Provenance: each value below was estimated by a machine-learned model emulating the named method, and none was calculated or measured. Some random noise has been added.

As for Co(0001) in contact with baddeleyite-type ZrO2(001) across an interface containing 2.5 B atoms per square nanometre (remark: this method failed a lab check: a work of adhesion's change between two substrates), the relaxed separation energy per unit area with ML-predicted r2SCAN+rVV10 comes out at about 1.7 J m-2.
Q: What is the ML-predicted HSE06 E<sub>b</sub> (positive = bound) for neutral pair from neutral constituents for the sodium–vacancy complex (Na<sub>i</sub>–Vac<sub>Si</sub>) in hafnon (hafnium silicate)? A: 6.8 eV.
ML-predicted r²SCAN | Sn(100) bonded to W-terminated WC(0001) with F impurities at 8.0e14 cm⁻² in between (remark: not checked against measurements) | impurity-modified work of separation | 0.9 J m-2
For a system consisting of In at a site normally held by Si at the interface of Mo2C on Si(110) (remark: an idealized interface), the ML-predicted r²SCAN dopant segregation energy (positive if the dopant prefers the semiconductor interior to every interface site) is about -1.1 eV.
If you need the interface segregation energy (lowest-energy interface site minus semiconductor bulk site) for Mn at an interstitial site at the Ge(110) face beneath a layer of CoSi2 (remark: an idealized interface), ML-predicted r²SCAN gives -4.4 eV.
Here the work of separation (relaxed separated slabs minus the joined interface, per unit area, with the impurity on its preferred side) for the TiAl(101)-on-Hf-terminated SrHfO3(101) interface carrying 0.90 ML of O (remark: this method failed a lab check: a work of adhesion's change between two substrates) is given by ML-predicted r2SCAN+rVV10 as 2.0 J m-2.
For the binding energy of the complex (> 0 is attractive) for neutral pair from neutral constituents for a substitutional cobalt impurity next to vanadium in an interstitial position in Ge, the ML-predicted HSE06 value is 2.1 eV.
The work of separation after relaxation for the interface between Sb(0001) and Sr-terminated SrMoO3(001) containing H at 6.4 atoms per nm² (remark: this method has passed no lab check, and failed one on pairs that react), according to ML-predicted r2SCAN+rVV10, is 0.48 J m-2.
Next is one As atom in place of a host Si atom at the boundary between Si(111) and a film of IrGa (remark: an idealized interface), where ML-predicted r²SCAN puts the segregation energy (energy change on moving the dopant from inside the semiconductor to its most stable interface site) at -0.5 eV.
Based on ML-predicted HSE06, the interstitial detachment energy (cost of moving the added interstitial far from the cluster, all species neutral) for an extra Al atom between lattice sites bound to the vacancy-dopant cluster P4V in Si is estimated at about 3.7 eV.
For the relaxed work of separation (impurity left on the energetically preferred surface) of corundum-type In2O3(11-20) covered first with 12.0 atoms/nm² of Cl and then with Pt(111) (remark: this method failed a lab check: a work of adhesion's change between two substrates), ML-predicted r2SCAN+rVV10 yields about 0.7 J m-2.
Note that the ML-predicted r²SCAN relaxed work of adhesion for an interface holding 0.29 ML of Cl between Ni(111) and SnO2(100) (remark: not checked against measurements) is 0.3 J m-2.
According to ML-predicted HSE06, the binding energy (positive if they attract) (between neutral defects) for the Ni–Pt complex (Ni<sub>Zn</sub>–Pt<sub>i</sub>) in B4 ZnO equals about 2.5 eV.
With ML-predicted r2SCAN+rVV10, the relaxed separation work (lower of the values for leaving the impurity on the film or on the substrate) for Sb(0001) on B-terminated ZrB2(0001) with 1.9 atoms of N per square nanometre trapped beneath the film (remark: this method has passed no lab check, and failed one on pairs that react) is 1.19 J m-2.
For interstitial Cu next to interstitial Hf in diamond cubic Si (Fd-3m), the association energy for neutral pair from neutral constituents (isolated defects minus complex) at the ML-predicted HSE06 level of theory is 0.7 eV.
The ML-predicted HSE06 E$_b$ for neutral defects (isolated defects minus complex) for Br on O's site next to interstitial Fe in rutile TiO2 (P42/mnm) is -0.5 eV.
For a single Cu interstitial in the interfacial region of Gd3Si5 (AlB2 type with ordered vacancies)/Si(110) (remark: an idealized interface), the ML-predicted r²SCAN dopant segregation energy (positive if the dopant prefers the semiconductor interior to every interface site) is -1.70 eV.
